Surrogate-model predictions (not simulated directly)

ML-DFT-r2SCAN run on non-crystalline Bi2O3-Ga2O3-SiO2 (26.5 mol% Ga2O3 and 23 mol% SiO2, balance Bi2O3) (remark: a learned potential made the glass) finished: static dielectric constant = 19
ML-DFT-r2SCAN run on non-crystalline Al2O3/P2O5-doped Nb2O5 (12 mol% Al2O3 and 11 mol% P2O5) (remark: a learned potential made the glass) finished: static dielectric constant = 17
ML-DFT-r2SCAN run on amorphous In55Si45 oxide (remark: a learned potential made the glass) finished: static dielectric constant = 10
ML-DFT-r2SCAN run on non-crystalline Hf0.92Zr0.08O1.8N0.14 (remark: a learned potential made the glass) finished: static dielectric constant = 21
ML-DFT-r2SCAN run on amorphous Si26W7Te26S41 (remark: a learned potential made the glass) finished: static dielectric constant = 8
ML-DFT-r2SCAN run on amorphous Ir48Al43Ta9 oxide (remark: a learned potential made the glass) finished: static dielectric constant = 12
ML-DFT-r2SCAN run on non-crystalline Zr0.55Ti0.34Te0.11O2 (remark: a learned potential made the glass) finished: static dielectric constant = 24
ML-DFT-r2SCAN run on non-crystalline TiO2-Al2O3-HfO2 (24.2 mol% Al2O3 and 21.1 mol% HfO2, balance TiO2) (remark: a learned potential made the glass) finished: static dielectric constant = 18
ML-DFT-r2SCAN run on non-crystalline W41S21In19Se19 (remark: a learned potential made the glass) finished: static dielectric constant = 19
ML-DFT-r2SCAN run on amorphous Al35Ge30B23Si12 oxide (remark: a learned potential made the glass) finished: static dielectric constant = 5.9
ML-DFT-r2SCAN run on amorphous Bi45Mg37Co18 oxide (remark: a learned potential made the glass) finished: static dielectric constant = 18
ML-DFT-r2SCAN run on non-crystalline La2O3-doped SiO2 (4.7 mol% La2O3) (remark: a learned potential made the glass) finished: static dielectric constant = 5.0
ML-DFT-r2SCAN run on amorphous Ta54Pb36Si10 oxide (remark: a learned potential made the glass) finished: static dielectric constant = 18
ML-DFT-r2SCAN run on non-crystalline S71Ba29 (remark: a learned potential made the glass) finished: static dielectric constant = 13
ML-DFT-r2SCAN run on amorphous Te53Mg25Si22 oxide (remark: a learned potential made the glass) finished: static dielectric constant = 12
ML-DFT-r2SCAN run on non-crystalline In2O3-MgO (49.6 mol% MgO, balance In2O3) (remark: a learned potential made the glass) finished: static dielectric constant = 14
ML-DFT-r2SCAN run on non-crystalline SiO2-Al2O3-B2O3-BaO (20.3 mol% BaO, 15.2 mol% Al2O3 and 11.4 mol% B2O3, balance SiO2) (remark: a learned potential made the glass) finished: static dielectric constant = 6.5
ML-DFT-r2SCAN run on non-crystalline La2O3/TiO2-doped ZrO2 (11.1 mol% La2O3 and 6.7 mol% TiO2) (remark: a learned potential made the glass) finished: static dielectric constant = 24
ML-DFT-r2SCAN run on non-crystalline Y2O3/La2O3-doped ZrO2 (11.3 mol% Y2O3 and 1.7 mol% La2O3) (remark: a learned potential made the glass) finished: static dielectric constant = 23
ML-DFT-r2SCAN run on non-crystalline Ta2O5-Bi2O3 (34 mol% Bi2O3, balance Ta2O5) (remark: a learned potential made the glass) finished: static dielectric constant = 23
ML-DFT-r2SCAN run on non-crystalline Hf62N30W8 (ρ = 2.603 g/cm³) (remark: a learned potential made the glass) finished: static dielectric constant = 17
ML-DFT-r2SCAN run on non-crystalline SnO2-ZnO-Ga2O3-In2O3 (18.8 mol% ZnO, 6.1 mol% Ga2O3 and 4.4 mol% In2O3, balance SnO2) (remark: a learned potential made the glass) finished: static dielectric constant = 15
ML-DFT-r2SCAN run on non-crystalline Mg0.34Hf0.33Al0.33O1.22N0.18 (remark: a learned potential made the glass) finished: static dielectric constant = 13
ML-DFT-r2SCAN run on non-crystalline S83As17 (remark: a learned potential made the glass) finished: static dielectric constant = 5.9